Ti24Ni5Rh5 (Cmcm); ML-r2SCAN; electrical resistivity at 300 K 149 micro-ohm cm
HgZn2In4Se9 (C2); ML-r2SCAN+rVV10; average LTC at 300 K excluding isotope scattering, from r2SCAN Boltzmann transport calculations 2.04 W/(m K)
a-La–Al–Si–Ti–O (18.8 at.% La, 11.5 at.% Al, 6.1 at.% Si, 1.9 at.% Ti and 61.6 at.% O); ML-r2SCAN (remark: a learned potential made the glass); formation energy E_f -3.43 eV/atom
GaRu/a-HfO2 stack, interfacial oxygen 4.5 nm⁻²; ML-r2SCAN (remark: a learned potential made the glass; this method failed a lab check); effective work function (EWF) 4.74 eV
cubic TaN(100) covered by cubic SnTe(110), coincidence cell 2; ML-r2SCAN+rVV10 (remark: this method failed a lab check); work of separation W_sep 1.04 J m-2
FeCu6Au3(0 1 0) (#11); ML-RPBE; RPBE ΔE_ads(*O) 0.74 eV
cubic MgO(100) with an orthorhombic CaTiO3(010) overlayer; ML-r2SCAN+rVV10 with HSE06 band edges; valence band offset of the film with respect to the substrate -0.12 eV
RbCoO2 (I-42d); ML-r2SCAN+U and HSE06; electronic contribution to the dielectric constant 4.19